Source of all values: a machine-learned model estimating the named method's output, not calculations or measurements. Some random noise has been added.

In this work, the segregation energy (negative when the best interface site is more stable than a site inside the semiconductor) for substitutional carbon on the Si site at an interface site in the CaSi/Si(110) stack (remark: an idealized interface) at the surrogate r²SCAN level is -0.7 eV.
We consider a single fluorine interstitial sitting between the amorphous SrO film and the SiGe(001) surface (remark: an idealized interface; a learned potential made the glass), for which the surrogate r²SCAN segregation energy per atom (most stable interface position minus a position inside the semiconductor) is -1.62 eV.
At the surrogate r²SCAN level, the solute segregation energy (energy with the dopant at its preferred interface site less that with it in the semiconductor) for substitutional phosphorus on the Si site at the interface of Pd2Ge on Si(111) (remark: an idealized interface) is -0.5 eV.
Method: surrogate r²SCAN; property: dopant segregation energy (best interface site relative to the semiconductor interior, negative if the interface is preferred); structure: the NbNi3/Si(001) heterointerface hosting interstitial molybdenum (remark: an idealized interface); value: about -2.2 eV.
In surrogate r²SCAN, the segregation energy per dopant atom associated with an extra platinum atom between lattice sites at the interface between Hf4CuSi4 and Si(001) (remark: an idealized interface) is -3.2 eV.
For an interface between WGe2 (MoSi2 type) and Si(111) containing a substitutional aluminum atom (remark: an idealized interface), surrogate r²SCAN gives the best-site segregation energy (interface minus semiconductor interior) as about -1.7 eV.
